Estimates from a network trained on simulations for possibly hypothetical materials (not simulated directly):

| crystal | theory | valence offset (film less substrate) [eV] |
|---|---|---|
| P-62m NaO(10-10) on P63mc BeO(10-10) | ML-r2SCAN+rVV10 with HSE06 band edges | 1.79 |
| F-43m BeSe(110) on Pnma ScAlO3(100), fit 2 | ML-r2SCAN+rVV10 with HSE06 band edges | 3.16 |
| R-3m Sr3P2O8(01-12) on I-42m Ag2ZnSnS4(103) | ML-r2SCAN+rVV10 with HSE06 band edges | -2.48 |
| trigonal SrZn₂As₂(0001) with a cubic lithium chloride (100) overlayer | ML-r2SCAN+rVV10 with HSE06 band edges | -3.82 |
| Pca21 Bi2MoO6(100) on Pnma MoO3(100) | ML-r2SCAN+rVV10 with HSE06 band edges | 1.92 |
| Pmn21 Cu3PSe4(010) on F-43m CdS(111)A | ML-r2SCAN+rVV10 with HSE06 band edges | 0.88 |
| thortveitite-type indium disilicate (110) with a monoclinic lutetium niobate (010) overlayer | ML-r2SCAN+rVV10 with HSE06 band edges | 0.09 |
| Cmcm InBr(010) on I-42m Cu2CdSnTe4(101) | ML-r2SCAN+rVV10 with HSE06 band edges | -0.02 |
| orthorhombic cadmium diarsenide (100) with an orthorhombic Bi₂TeO₅(100) overlayer | ML-r2SCAN+rVV10 with HSE06 band edges | -1.96 |
| silica(100) (P4₁2₁2) with a tetragonal InGaAs₂(100) [zincblende (110)] overlayer | ML-r2SCAN+rVV10 with HSE06 band edges | 3.52 |
| trigonal SrMg₂Sb₂(10-11) with a tetragonal lithium hydroxide (001) overlayer | ML-r2SCAN+rVV10 with HSE06 band edges | -4.61 |
| I-42d CuAlSe2(110) on Pm-3m CsPbBr3(100) | ML-r2SCAN+rVV10 with HSE06 band edges | -0.09 |